Estimates for ideal, clean interfaces

Within estimated r²SCAN+rVV10, fcc Pd(100) on top of hexagonal YGa2(0001) is found to have a work of separation per unit area of 4.1 J/m2.
orthorhombic PtGe2(101) on top of B2 TbMg(111) was studied in estimated r²SCAN+rVV10, where its work of separation per unit area equals 2.8 J/m2.
rhombohedral Bi3Se4(0001) on top of hexagonal CaAgAs(10-10) was studied in estimated r²SCAN+rVV10 (remark: this method failed a lab check: work of separation), where its work of separation per unit area equals 0.9 J/m2.
orthorhombic Cu3Ge(001) on top of tetragonal NiSi3P4(100) was studied in estimated r²SCAN+rVV10 (remark: this method failed a lab check: work of separation), where its work of separation per unit area equals 1.4 J/m2.
Ru(0001) bonded to Nb2C(0001) was studied in estimated r²SCAN+rVV10 (remark: this method has passed no lab check, and failed one on pairs that react), where its interface separation energy equals 5.8 J/m2.
cubic HfN(100) on top of CsCl-type YbIn(110) was studied in estimated r²SCAN+rVV10, where its work of separation per unit area equals 2 J/m2.
Within estimated r²SCAN+rVV10, P63/mmc Zn(0001) on R-3c Al2O3(0001) (remark: this method failed a lab check: work of separation) is found to have a work of separation per unit area of 0.8 J/m2.
Within estimated r²SCAN+rVV10, W(110) bonded to polar orthorhombic hafnia-type HfO2(100) (remark: this method failed a lab check: a work of adhesion's change between two substrates) is found to have an interface separation energy of 2.2 J/m2.
P63/mmc Ti2GaC(0001) on P-4m2 InGaP2(112) [zincblende (110)] was studied in estimated r²SCAN+rVV10 (remark: this method failed a lab check: work of separation), where its work of separation per unit area equals 3.2 J/m2.
P63mc CdS(10-10) on P4/nbm BaAl2Te4(100) was studied in estimated r²SCAN+rVV10, where its work of separation per unit area equals 0.3 J/m2.
Within estimated r²SCAN+rVV10, R32 Ni3S2(21-31) on Pm-3m Na3OCl(110) (remark: this method failed a lab check: work of separation) is found to have a work of separation per unit area of 0.5 J/m2.
Within estimated r²SCAN+rVV10, tetragonal Ti5Te4(110) on top of orthorhombic FeAl3Si2(100) is found to have a work of separation per unit area of 0.9 J/m2.
B2 TbMg(100) on top of AlB2-type YSi2(10-10) was studied in estimated r²SCAN+rVV10, where its work of separation per unit area equals 2.7 J/m2.
Within estimated r²SCAN+rVV10, cubic ZnS(100) on top of orthorhombic MgGeN2(010) is found to have a work of separation per unit area of 1.7 J/m2.
Within estimated r²SCAN+rVV10, orthorhombic V2B3(111) on top of rock-salt InTe(100) is found to have a work of separation per unit area of 1.4 J/m2.
Pt(001) bonded to TiO2-terminated BaTiO3(001) was studied in estimated r²SCAN+rVV10 (remark: this method failed a lab check: a work of adhesion's change between two substrates), where its interface separation energy equals 1.5 J/m2.
Within estimated r²SCAN+rVV10, I-4 Zr3Te(110) on Pm-3m HoTl(100) is found to have a work of separation per unit area of 3 J/m2.
Fm-3m Au(110) on P63/mcm Y5Si3(10-10) was studied in estimated r²SCAN+rVV10, where its work of separation per unit area equals 3.5 J/m2.
fcc Pt(111) on top of orthorhombic Sr2Si(001) was studied in estimated r²SCAN+rVV10 (remark: this method failed a lab check: work of separation), where its work of separation per unit area equals 3.1 J/m2.
anti-ThCr2Si2-type La2BiO2(101) on top of hexagonal Mg(0001) was studied in estimated r²SCAN+rVV10, where its work of separation per unit area equals 1.2 J/m2.
Within estimated r²SCAN+rVV10, tetragonal Nb5Si3(110) on top of hexagonal Ti(0001) is found to have a work of separation per unit area of 4.9 J/m2.
Within estimated r²SCAN+rVV10, orthorhombic NiSi(001) on top of γ′-Cu3Al(100) is found to have a work of separation per unit area of 2.9 J/m2.
Within estimated r²SCAN+rVV10, Ce(001) bonded to AlN(11−20) (remark: this method failed its lab check) is found to have an interface separation energy of 2.2 J/m2.
hexagonal Co(0001) on top of cubic BaNbO3(111) was studied in estimated r²SCAN+rVV10, where its work of separation per unit area equals 3.2 J/m2.